Crystal & Symmetry & Theory & Vibrational free energy F$_{vib}$ at T = 100 K [meV per atom] \\
\hline
Ag$_{2}$CdSiSe$_{2}$Te$_{2}$ & C2 & ML-r2SCAN & 14.8 \\
Au$_{2}$HgGeSe$_{4}$ & P1 & ML-r2SCAN & 12.0 \\
U(PO$_{4}$)Br & Cmcm & ML-r2SCAN+U & 70.7 \\
Fe$_{2}$PdO$_{4}$ & Pbca & ML-r2SCAN & 63.9 \\
CsMn4Cl9 & I41/a & ML-r2SCAN+U+rVV10 & 23.0 \\
ZnCr$_{2}$Te$_{2}$S$_{2}$ & P1 & ML-r2SCAN+rVV10 & 31.3 \\
ZnIn$_{2}$Te$_{2}$S$_{2}$ & P1 & ML-r2SCAN+rVV10 & 21.6 \\
BaGe3 & P63/mmc & ML-r2SCAN & 12.1 \\
CaAl2Ge2O8 & P-3 & ML-r2SCAN & 79.5 \\
Sr4MnSeS4 & C2/m & ML-r2SCAN+rVV10 & 24.5 \\
ErIrGe$_{2}$ & Immm & ML-r2SCAN & 22.3 \\
Ba$_{4}$GeBr$_{4}$ & C2/m & ML-r2SCAN+rVV10 & 4.2 \\
La2ScFe3O9 & C222 & ML-r2SCAN & 58.6 \\
LaZr$_{2}$NpS$_{8}$ & Cmc2$_{1}$ & ML-r2SCAN+rVV10 & 32.9 \\
Ca$_{2}$YSbO$_{6}$ & P1 & ML-r2SCAN+U & 61.1 \\
Sr$_{3}$Cr$_{2}$MoO$_{9}$ & P6$_{3}$/mmc & ML-r2SCAN+U & 61.7 \\
Zr$_{2}$N & P4$_{2}$/mnm & ML-r2SCAN & 49.7 \\
In$_{2}$BiAs & I$\bar{4}$2d & ML-r2SCAN+rVV10 & 12.2 \\
TmMoO$_{4}$Cl & C2/m & ML-r2SCAN & 59.0 \\
Hf$_{3}$ZnN & Pm$\bar{3}$m & ML-r2SCAN & 33.1 \\
LiCuGaF$_{6}$ & C2/c & ML-r2SCAN & 53.8 \\
Hf$_{2}$N (dihafnium nitride) & I4$_{1}$/amd & ML-r2SCAN & 44.7 \\
SrNi5O6 & C2/m & ML-r2SCAN & 56.8 \\
Na$_{2}$TiSi$_{2}$O$_{7}$ & P$\bar{1}$ & ML-r2SCAN & 80.9 \\